Machine-learning estimates, not calculations

A fluorine-on-oxygen substitution complexed with an interstitial lithium atom in alpha-quartz SiO₂ was studied in ML-hybrid DFT (HSE06), where its pairing energy for F_O⁻ + Liᵢ⁺ ⇌ (F_O-Liᵢ)⁰ (positive means attraction) equals 1.76 eV.

Within estimated DFT (r2SCAN), vacancy-mediated potassium diffusion on the silicon sublattice in 4H-SiC (+1 charge state) is found to have a migration barrier of 4.79 eV.

Within ML-predicted hybrid DFT (HSE06), an arsenic substitutional complexed with an interstitial vanadium atom in Si-I (remark: shallow levels aren't counted) is found to have a trap level Et − Ev (+/0) of 0.82 eV.

Within ML-predicted hybrid DFT (HSE06), a hafnium-on-aluminum substitution complexed with a lanthanum-on-aluminum substitution in zinc-blende AlAs (F4̄3m, no. 216) is found to have a pairing energy for Hf_Al⁰ + La_Al⁰ ⇌ (Hf_Al-La_Al)⁰ (positive means attraction) of 0.08 eV.